# ML estimates for materials that may not exist

Compound  Symmetry  Method  Refractive index along the c axis at 589 nm
cesium barium tantalum oxide CsBa3TaO6  R-3c, rhombohedral  ML-r²SCAN shifted to the HSE06 gap  2.0
Ba4In2S2Se5  P4/mbm, tetragonal  ML-r²SCAN+rVV10 shifted to the HSE06 gap  2.5